Learned estimates of DFT results (not simulated directly):

| Formula | Symmetry | Case | Functional | Remark | Result |
|---|---|---|---|---|---|
| LiTl2MnBr5 | #36 | - | ML-r²SCAN+U+rVV10 shifted to the HSE06 gap | - | onset of direct absorption at 10 per μm 4.33 eV |
| Cs2PuPb2Sb7 | #123 | - | ML-r2SCAN meta-GGA | - | resistivity times mean free path along best axis 28.5 ×10⁻¹⁶ Ω m² |
| YHfNi4In2 | #187 | - | ML-r2SCAN meta-GGA | - | states at Fermi level with spin-orbit coupling 0.68 per eV per atom |
| Ti21Ni16Pd3 | #58 | - | ML-r2SCAN meta-GGA | - | magnetisation 0.036 T |
| LiTa2TlTe4 | P63/mmc | - | ML-r²SCAN+rVV10 shifted to the HSE06 gap | - | refractive index at 589 nm 4.25 |
| Sr2Ca4BiSb2H3 | #129 | - | ML-r2SCAN meta-GGA | - | vibrational free energy (1000 K) -340 meV/atom |
| CsLi3Fe(C2O4)3 | #15 | - | ML-r²SCAN+U shifted to the HSE06 gap | - | refractive index at 589 nm 1.63 |
| MgNbNi2 | #123 | - | ML-r2SCAN meta-GGA | - | reflectance (650 nm) 59.8 % |
| CaMn2AsP | #107 | - | ML-r2SCAN meta-GGA | - | zero point energy 33.6 meV/atom |
| PdAg2Zn4 | #139 | - | ML-r2SCAN meta-GGA | - | rms Fermi velocity 10.3 ×10⁵ m/s |
| Na2LiGaAs2 | #64 | substitutional vanadium on the Li site | ML-r²SCAN+rVV10 with HSE06 band edges | further charges may be stable | transition level below conduction band (+1/0) 0.18 eV |
| Y2Rh3Ti | #166 | - | ML-r2SCAN meta-GGA | - | Young's modulus 136 GPa |
| SrZn2Si2 | I4/mmm | - | ML-r2SCAN meta-GGA | - | rms Fermi velocity 8.1 ×10⁵ m/s |
| Mn6Si13Ni2Ge | #87 | - | ML-r2SCAN meta-GGA | - | mean phonon frequency 283 cm-1 |
| Sr3SeF3 | #148 | - | ML-r²SCAN+rVV10 shifted to the HSE06 gap | - | refractive index at 589 nm (across c) 2.32 |
| ScRh2Sn | #123 | - | ML-r2SCAN meta-GGA | - | density 9.3 g/cm³ |